Machine-learning estimates, not calculations

formula	symmetry	case	theory	remark	result
hexagonal lanthana	P-3m1	beryllium at the lanthanum position next to sodium at the lanthanum position	estimated HSE06	shallow levels aren't counted	transition level above valence band (+1/0) 1.13 eV
monoclinic hafnia	-	iodine at the oxygen position next to an interstitial hydrogen atom	estimated HSE06	shallow levels aren't counted	transition level above valence band (+8/+6) 0.13 eV
3C-silicon carbide	-	copper at the carbon position next to an interstitial fluorine atom	ML-predicted HSE06	shallow levels aren't counted	transition level above valence band (+1/0) 0.92 eV
cassiterite (tin dioxide)	-	calcium at the tin position next to an interstitial chlorine atom	estimated HSE06	shallow levels aren't counted	transition level above valence band (+1/0) 0.64 eV
quartz (silica)	P3221	oxygen-on-silicon antisite next to a missing silicon atom	estimated HSE06	shallow levels aren't counted	transition level above valence band (0/-1) 3.65 eV
rhombohedral perovskite LAO	-	missing lanthanum atom next to an interstitial vanadium atom	ML-HSE06	shallow levels aren't counted	transition level above valence band (+2/+1) 0.26 eV
gallium phosphide (GaP)	-	missing phosphorus atom next to an interstitial lithium atom	estimated HSE06	shallow levels aren't counted	transition level above valence band (0/-2) 1.58 eV
aluminum nitride (AlN)	-	arsenic at the nitrogen position next to cadmium at the aluminum position	ML-HSE06	shallow levels aren't counted	transition level above valence band (+4/+3) 0.46 eV
monoclinic gallium(III) oxide	-	beryllium at the gallium position next to potassium at the gallium position	ML-predicted HSE06	shallow levels aren't counted	transition level above valence band (-1/-2) 2.02 eV
silicon (Si)	-	tin substitutional next to an interstitial vanadium atom	ML-HSE06	shallow levels aren't counted	transition level above valence band (+1/0) 1.02 eV
germanium (Ge)	-	phosphorus substitutional next to an interstitial nitrogen atom	estimated HSE06	shallow levels aren't counted	transition level above valence band (+1/0) 0.05 eV
2H-WS2	P63/mmc	Ge on W's site next to interstitial Mn	surrogate HSE06	shallow levels aren't counted	transition level above valence band (+1/0) 0.01 eV